Neural-network predictions:

According to ML-r2SCAN+rVV10 and HSE06, PtOF<sub>2</sub> [C2/m] has a static relative permittivity of 5.57. According to ML-r2SCAN+rVV10, single-layer GaTe contacted by In(001) has an unrelaxed work of separation W<sub>sep</sub> of 0.31 J m-2. At the ML-HSE06 level, BiPO<sub>4</sub>·2H<sub>2</sub>O [P2<sub>1</sub>/c] shows an estimated VBM–CBM gap of 5.49 eV. According to ML-r2SCAN+rVV10 with HSE06 band edges, P6<sub>3</sub>/mcm Zr<sub>5</sub>Si<sub>3</sub>(0001) deposited on Pnna BiNbO<sub>4</sub>(010) (remark: this method failed a lab check) has an n-type barrier height of 0.73 eV. According to ML-r2SCAN, Ag and Ga on each other's sites in Ag2Ga2SeS3 [C2] (charge: 0) has an E<sub>f</sub> (close antisite pair) of 1.60 eV. According to ML-r2SCAN, Na3LaSc2S6 [Pnma] has a m<sub>e</sub>* of 1.08 mₑ. At the ML-HSE06 level, a lithium-for-zinc substitution (LiZn) in ZnTe (remark: further charges may be stable) shows an E(0/-) - E<sub>VBM</sub> of 0.06 eV. According to ML-HSE06 + spin-orbit coupling, the GaP/AlAs<sub>1−x</sub>P<sub>x</sub> (x = 0.4375) interface, (001) orientation, at the in-plane lattice constant of GaAs (remark: this method failed a lab check) has a conduction band lineup (second layer measured from the first layer) of -0.13 eV. At the ML-r2SCAN+rVV10 level, Ag(001) on Nb2O5(110) (B-type pentoxide structure) (remark: this method failed a lab check) shows an interface separation energy of 0.77 J m-2. At the ML-r2SCAN+rVV10 level, ScAlVAsS5 [Pbcn] shows a m<sub>e</sub>* of 1.81 mₑ. According to ML-r2SCAN+rVV10, amorphous H-C (44 at.% C, balance H, mass density 1.947 g cm⁻³) (remark: a learned potential made the glass) has a formation energy per atom (E<sub>form</sub>) of 0.06 eV/atom. At the ML-HSE06 + spin-orbit coupling level, the In<sub>0.4375</sub>Al<sub>0.5</sub>Ga<sub>0.0625</sub>As/In<sub>0.6875</sub>Ga<sub>0.3125</sub>As<sub>0.0625</sub>P<sub>0.9375</sub> interface, (001) orientation, at the in-plane lattice constant of GaAs (remark: this method failed a lab check) shows a valence band lineup (first layer measured from the second layer) of 0.23 eV. According to ML-r2SCAN+rVV10, a (010) slab of Be<sub>3</sub>K<sub>2</sub>SiAs<sub>4</sub> [C222] has a surface energy of 0.44 J m-2. At the ML-r2SCAN level, Sn<sub>3</sub>Cd<sub>2</sub>S<sub>4</sub> [R-3m] shows an electrical resistivity at 300 K of 74 μΩ-cm. At the ML-HSE06 level, a zinc-for-germanium substitution (ZnGe) in SnGeClF<sub>3</sub> [Aem2] (remark: further charges may be stable) shows an E(0/-) - E<sub>VBM</sub> of 3.25 eV. According to ML-r2SCAN+rVV10, P6<sub>3</sub>/mmc PdTe(10-10)/Fm-3m KCl(110), fit 2 (remark: this method failed a lab check) has a work of separation per unit area of 0.23 J m-2. According to ML-r2SCAN, Y3Ru2Zn4 [C2/m] has an estimated VBM–CBM gap of 0.00 eV. According to ML-G0W0 with spin-orbit coupling, AlGaSe<sub>3</sub> [Cmc2<sub>1</sub>] has an estimated VBM–CBM gap of 2.86 eV. At the ML-r2SCAN+rVV10 level, Pnma SrV<sub>2</sub>O<sub>6</sub>(100)/P-3m1 BaMg<sub>2</sub>As<sub>2</sub>(0001) (remark: this method failed a lab check) shows a work of separation per unit area of 0.64 J m-2. At the ML-HSE06 level, a phosphorus antisite on the hafnium site (PHf) in CaHfP<sub>2</sub>O<sub>8</sub> [Pnma] (remark: further charges may be stable) shows an E(0/-) - E<sub>VBM</sub> of 3.41 eV. According to ML-r2SCAN, the (100) surface of Pd4AgAu2 [P1] has an E<sub>ads</sub>(N) from r2SCAN of 0.99 eV. According to ML-r2SCAN, a (11-23) slab of AlBe<sub>3</sub>N<sub>3</sub> [R-3] has an IP of 4.82 eV. At the ML-r2SCAN level, BiSr<sub>3</sub>O<sub>2</sub>F<sub>5</sub> [P3m1] (T = 300 K) shows a lattice contribution to thermal conductivity in the isotopically pure limit of 2.25 W/(m K). According to ML-r2SCAN, the (001) surface of Ga3Zr8Si5Te8 [P42/mnm] has a work function of 4.87 eV.